AgNb2PS10 in C2/c, Nb on Ag's site, in the growth that favours it most by ML-r2SCAN with HSE06 band edges (remark: further charges may be stable) => formation energy with Fermi level in mid gap 2.3 eV
SrLaAgSe$_{2}$S in Cmcm, No. 63, cerium-on-lanthanum substitution (Ce$_{\mathrm{La}}$), under the most favorable growth conditions for the defect by ML-r2SCAN+rVV10 with HSE06 band edges (remark: further charges may be stable) => formation energy with Fermi level in mid gap 0.5 eV
Ag$_{2}$CdSiTeSe$_{3}$ in Cm, No. 8, rhenium interstitial (Re$_{\mathrm{i}}$) by an ML model of the study of a defect (r2SCAN+rVV10, against HSE06's band edges) (remark: further charges may be stable) => defect's formation energy in mid-gap, under the growth that favours it 3.5 eV
ordered In$_{1.5}$Al$_{0.5}$O$_{3}$ in R3, No. 146, carbon interstitial (C$_{\mathrm{i}}$) by an ML model of the study of a defect (r2SCAN, against HSE06's band edges) (remark: further charges may be stable) => defect's formation energy in mid-gap, under the growth that favours it 1.3 eV
ordered ZnSiAs$_{1.5}$Sb$_{0.5}$ in C2, No. 5, vacant antimony site (Va$_{\mathrm{Sb}}$), under the most favorable growth conditions for the defect by ML-r2SCAN with HSE06 band edges (remark: further charges may be stable) => formation energy with Fermi level in mid gap 2.0 eV
Li$_{3}$TcN$_{3}$ in P2$_{1}$/c, No. 14, hydrogen interstitial (H$_{\mathrm{i}}$) by an ML model of the study of a defect (r2SCAN, against HSE06's band edges) (remark: further charges may be stable) => defect's formation energy in mid-gap, under the growth that favours it 0.9 eV
Hf3ZrO8 in P1, N on O's site, in the growth that favours it most by ML-r2SCAN with HSE06 band edges (remark: further charges may be stable) => formation energy with Fermi level in mid gap 1.1 eV
Li$_{2}$AgNbS$_{4}$ in Fddd, No. 70, interstitial sulfur (S$_{\mathrm{i}}$), under the most favorable growth conditions for the defect by ML-r2SCAN+rVV10 with HSE06 band edges (remark: further charges may be stable) => formation energy with Fermi level in mid gap 0.9 eV
Au$_{3}$WSbTe$_{3}$ in R3m, No. 160, interstitial gold (Au$_{\mathrm{i}}$), under the most favorable growth conditions for the defect by ML-r2SCAN+rVV10 with HSE06 band edges (remark: further charges may be stable) => formation energy with Fermi level in mid gap 0.9 eV
C18H16O3 in P-1, H on C's site, in the growth that favours it most by ML-r2SCAN with HSE06 band edges (remark: further charges may be stable) => formation energy with Fermi level in mid gap 1.1 eV
LiY$_{3}$Ge$_{11}$N$_{12}$ in Cmc2$_{1}$, No. 36, carbon-on-nitrogen substitution (C$_{\mathrm{N}}$), under the most favorable growth conditions for the defect by ML-r2SCAN with HSE06 band edges (remark: further charges may be stable) => formation energy with Fermi level in mid gap 1.5 eV
BaLaSiSeS$_{2}$ in Cmcm, No. 63, carbon-on-sulfur substitution (C$_{\mathrm{S}}$), under the most favorable growth conditions for the defect by ML-r2SCAN+rVV10 with HSE06 band edges (remark: further charges may be stable) => formation energy with Fermi level in mid gap 3.3 eV
PrPO4 in I41/a, Cr on Pr's site, in the growth that favours it most by ML-r2SCAN with HSE06 band edges (remark: further charges may be stable) => formation energy with Fermi level in mid gap 1.7 eV
Al2AsP in P213, interstitial Se, in the growth that favours it most by ML-r2SCAN with HSE06 band edges (remark: further charges may be stable) => formation energy with Fermi level in mid gap 3.2 eV
RbSi$_{3}$BO$_{8}$ in C2, No. 5, hydrogen interstitial (H$_{\mathrm{i}}$) by an ML model of the study of a defect (r2SCAN, against HSE06's band edges) (remark: further charges may be stable) => defect's formation energy in mid-gap, under the growth that favours it 1.5 eV
KY$_{2}$CuO$_{4}$ in P$\bar{3}$m1, No. 164, magnesium-on-potassium substitution (Mg$_{\mathrm{K}}$) by an ML model of the study of a defect (r2SCAN, against HSE06's band edges, with one trapped carrier's self-interaction removed) (remark: further charges may be stable) => defect's formation energy in mid-gap, under the growth that favours it 2.6 eV
ordered Zr$_{0.75}$Ti$_{0.25}$SnO$_{3}$ in R$\bar{3}$, No. 148, fluorine-on-oxygen substitution (F$_{\mathrm{O}}$) by an ML model of the study of a defect (r2SCAN+rVV10, against HSE06's band edges, with one trapped carrier's self-interaction removed) (remark: further charges may be stable) => defect's formation energy in mid-gap, under the growth that favours it 0.4 eV
Ba$_{2}$Mg$_{3}$B$_{6}$SO$_{13}$ in P3, No. 143, gallium-on-oxygen substitution (Ga$_{\mathrm{O}}$), under the most favorable growth conditions for the defect by ML-r2SCAN with HSE06 band edges (remark: further charges may be stable) => formation energy with Fermi level in mid gap 4.3 eV
Ag$_{2}$CdBiFS$_{3}$ in Cm, No. 8, nitrogen-on-fluorine substitution (N$_{\mathrm{F}}$), under the most favorable growth conditions for the defect by ML-r2SCAN+rVV10 with HSE06 band edges (remark: further charges may be stable) => formation energy with Fermi level in mid gap 3.1 eV
Na$_{2}$HgTe$_{2}$ in Ibam, No. 72, vacant sodium site (Va$_{\mathrm{Na}}$), under the most favorable growth conditions for the defect by ML-r2SCAN+rVV10 with HSE06 band edges (remark: further charges may be stable) => formation energy with Fermi level in mid gap 0.5 eV
manganese monoxide (MnO) in P6$_{3}$mc, No. 186, fluorine-on-oxygen substitution (F$_{\mathrm{O}}$) by an ML model of the study of a defect (r2SCAN, against HSE06's band edges) (remark: further charges may be stable) => defect's formation energy in mid-gap, under the growth that favours it 0.2 eV
ordered In$_{1.5}$Ga$_{1.5}$WSe$_{3.5}$S$_{1.5}$ in P1, No. 1, antimony-on-selenium substitution (Sb$_{\mathrm{Se}}$), under the most favorable growth conditions for the defect by ML-r2SCAN+rVV10 with HSE06 band edges (remark: further charges may be stable) => formation energy with Fermi level in mid gap 0.8 eV
yttrium tungstate (Y$_{2}$W$_{3}$O$_{12}$) in Pbcn, No. 60, praseodymium-on-yttrium substitution (Pr$_{\mathrm{Y}}$), under the most favorable growth conditions for the defect by ML-r2SCAN with HSE06 band edges (remark: further charges may be stable) => formation energy with Fermi level in mid gap 0.5 eV
Si2SnS6 in P63/mmc, V on S's site, in the growth that favours it most by ML-r2SCAN+rVV10 with HSE06 band edges (remark: further charges may be stable) => formation energy with Fermi level in mid gap 2.5 eV